formula, theory, remark, result
Zr₀.₇Al₀.₃O₁.₃₅N₀.₃₄–4H-SiC interface, ML-r2SCAN with hybrid band edges, a learned potential made the glass; this method failed a lab check, ΔEc (insulator relative to the semiconductor) 0.09 eV
"Fm-3m YP(100) on Fm-3m NaCl(100), fit 2", ML-r2SCAN+rVV10 with HSE06 band edges, this method failed a lab check, barrier height ΦBn 2.44 eV